crystal, space group, system, method, remark, result
SrYZn4, "C2/m, #12", -, ML-r2SCAN, -, B_0 50.4 GPa
Sr24MnZr5O36, P-3, -, ML-r2SCAN, -, rigidity modulus 54 GPa
Ti6SnO, P63/m, (11-20) surface, ML-PBEsol, -, work function φ 3.69 eV
(1 0 1)-oriented AgAlS2 surface, "C2/c, #15", -, an ML model of the study of adsorption in HSE06 (starting from r2SCAN's structures), -, DFT-HSE06 adsorption energy of atomic hydrogen 0.81 eV
monolayer GaTe on W(100), -, -, ML-r2SCAN+rVV10, -, energy per unit area to separate the interface into unrelaxed slabs 3.92 J m⁻²
Y4MnGeO12, C2/c, -, ML-r2SCAN+U, without LO-TO splitting, highest Γ-point phonon frequency 801 cm-1
iridium(111) bonded to yttrium orthoaluminate (100), -, -, ML-r2SCAN+rVV10, this method failed a lab check, work of separation 1.45 J m⁻²
beta-TeO3, -, Mo dopant on a Te site, ML-r2SCAN with HSE06 band edges, further charges may be stable, (0/+) CTL above the VBM 0.84 eV
Mg2IrNi, "P4/mmm, #123", -, ML-r2SCAN, -, free-carrier plasma frequency 5.58 eV
(1 0 2)-oriented Ge9Te2 surface, "P-4m2, #115", -, ML-RPBE, -, energy of adsorption of OH (GGA-RPBE) -0.46 eV
Er2NiCu, "Amm2, #38", -, ML-r2SCAN, -, ΔH_f -0.37 eV/atom
Hf5Te4, "I4/m, #87", -, "ML-r2SCAN, quasi-harmonic to first order", -, average linear CTE at 300 K (r2SCAN) 10.9 ppm/°C
stack with a mixed oxide of ytterbium (75%) and aluminum (25%) between amorphous SiO2 and amorphous HfO2, -, -, ML-r2SCAN, a learned potential made the glass; this method failed a lab check; the HfO2 is largely crystalline, gate threshold voltage shift -0.186 V
KCdTaTcO6, "Cmmm, #65", -, ML-HSE06, -, predicted electronic band gap 2.37 eV
(0 1 0)-oriented Fr2In2(Te4O10)(TeO3)2 surface, "P-1, #2", from the bulk band edges, ML-HSE06, -, valence band maximum below the vacuum level 6.41 eV
ZnH2, "P4_2/mnm, #136", -, ML-r2SCAN, -, optical dielectric constant 5.07